Predictions of a model fitted to DFT for real and hypothetical materials (not first-principles results)

- Al1 Cr4 Ta1 in F-43m, #216: ML-DFT (r2SCAN) optical absorption per unit volume of a small spherical particle in water between 700 and 1350 nm 2.66 μm²/μm³
- As2 Co7 Hf1 in I4/mmm, #139: ML-DFT (r2SCAN) optical absorption per unit volume of a small spherical particle in water between 700 and 1350 nm 4.04 μm²/μm³